Estimates for ideal, clean interfaces

Task: estimate the ML-predicted r2SCAN+rVV10 result for Sn(100) on TaB(101) (CrB structure) (remark: this method has passed no lab check, and failed one on pairs that react).
Answer: ideal work of separation (W_sep) 2.19 J/m²

Task: estimate the ML-predicted r2SCAN+rVV10 result for a film of Ca₃Ti₂O₇(110) (Cmc2₁) on BiNbO₄(010) (Pnna).
Answer: separation work 0.77 J/m²

Q: What does ML-predicted r2SCAN+rVV10 give for Be(0001) on Ta3N5(011) (pseudobrookite structure) (remark: this method failed its lab check)?
A: The ideal work of separation (W_sep) is 1.32 J/m².

Q: What does ML-predicted r2SCAN+rVV10 give for a film of HfB₁₂(110) (Fm3̄m) on Mn₅Ge₃(101̄0) (P6₃/mcm)?
A: The separation work is 3.66 J/m².

Task: estimate the ML-predicted r2SCAN+rVV10 result for a La(111) coating on NiSi₂(111) (remark: this method has passed no lab check, and failed one on pairs that react).
Answer: ideal work of separation (W_sep) 2.79 J/m²

Task: estimate the ML-predicted r2SCAN+rVV10 result for a film of Nb₃B₂(100) (P4/mbm) on GaSb(110) (F4̄3m) (remark: this method failed a lab check: work of separation).
Answer: separation work 2.57 J/m²

Q: What does ML-predicted r2SCAN+rVV10 give for a film of CoSn₂(100) (I4/mcm) on CuGaS₂(103) (I4̄2d) (remark: this method failed a lab check: work of separation)?
A: The separation work is 1.12 J/m².

Q: What does ML-predicted r2SCAN+rVV10 give for a film of Nb₃Te(111) (Pm3̄n) on Ge₄As₂Te₇(0001) (R3̄m) (remark: this method failed a lab check: work of separation)?
A: The separation work is 2.74 J/m².

Task: estimate the ML-predicted r2SCAN+rVV10 result for a film of Pt(111) (Fm3̄m) on ZrTe(112̄0) (P6̄m2).
Answer: separation work 3.28 J/m²

Q: What does ML-predicted r2SCAN+rVV10 give for a film of PdS(001) (P4₂/m) on LaSF(001) (P4/nmm)?
A: The separation work is 0.75 J/m².

Task: estimate the ML-predicted r2SCAN+rVV10 result for a film of TaN(101̄0) (P6̄2m) on Pt(100) (Fm3̄m).
Answer: separation work 4.55 J/m²

Q: What does ML-predicted r2SCAN+rVV10 give for a film of AlP(110) (F4̄3m) on ZnSiAs₂(100) (I4̄2d)?
A: The separation work is 0.73 J/m².

Q: What does ML-predicted r2SCAN+rVV10 give for Pnma TlAgTe(001) on P42/mnm SnO2(101)?
A: The separation work is 0.88 J/m².

Q: What does ML-predicted r2SCAN+rVV10 give for Fd-3m LaPt2(111) on P-4m2 AlInP2(100) [zincblende (110)] (remark: this method failed a lab check: work of separation)?
A: The separation work is 1.92 J/m².

Task: estimate the ML-predicted r2SCAN+rVV10 result for a film of In(110) (I4/mmm) on MgPSe₃(0001) (R3̄) (remark: this method failed a lab check: work of separation).
Answer: separation work 0.32 J/m²

Task: estimate the ML-predicted r2SCAN+rVV10 result for a film of Ar(110) (Fm3̄m) on Ba₃MgNb₂O₉(112̄0) (P3̄m1).
Answer: separation work 0.21 J/m²